A fitted model's guesses for real and hypothetical materials (not calculations).

ML-r2SCAN meta-GGA run on melt-quenched amorphous 77.3SiO2·10.4In2O3·6.7Al2O3·5.5Lu2O3 (remark: a learned potential made the glass) finished: static relative permittivity εr = 6.68
ML-r2SCAN+rVV10 run on Mg2Be3Se5 in C2/m, (100) face finished: surface energy per unit area = 0.46 J/m²